Sr4Ca2BiAgZr8O24 (space group Pmm2); ML-DFT (r2SCAN); mean lattice thermal conductivity with one isotope of each element at 300 K by the Boltzmann equation in r2SCAN: 1.71 W/(m K)
Sb (space group R-3m), dilute Ta solute; ML-r2SCAN+rVV10; heat of solution from its element: 2.27 eV
a-Al0.83Zn0.13B0.04O0.57N0.57; ML-r2SCAN+rVV10 (remark: a learned potential made the glass); formation energy: -2.06 eV/atom
a-Al2O3–SiO2–MgO–TiO2 (49.3 mol% Al2O3, 26.9 mol% SiO2, 13.4 mol% MgO, 10.4 mol% TiO2); ML-DFT (r2SCAN) (remark: a learned potential made the glass); formation energy: -3.07 eV/atom
Hf3RhSi3(001) surface (space group Cmcm, No. 63); ML-DFT (r2SCAN); work function: 4.12 eV
MgCdO2 (space group Cm), Li on Mg's site; ML-hybrid DFT (HSE06) (remark: further charges may be stable); transition level above valence band (0/-1): 0.67 eV
PdTeSe bilayer; ML-r2SCAN+rVV10 (remark: this method failed a lab check); work of separation: 0.597 J/m²
CaBe13 (space group Fm-3c, No. 226); ML-DFT (r2SCAN); bulk modulus: 102 GPa
LaY2Mg3 (space group P4/mmm, No. 123); ML-DFT (r2SCAN); plasma frequency: 2.92 eV
C2/c ZnSiO3(010) on F-43m GaSb(110); ML-r2SCAN+rVV10 with HSE06 band edges; valence offset (film less substrate): -3.66 eV
Y2Au4InAl3 (space group P-4m2, No. 115); ML-DFT (r2SCAN); plasma frequency: 5.43 eV
SrNiCuZn (space group P3m1, No. 156); ML-DFT (r2SCAN); shear modulus: 26.6 GPa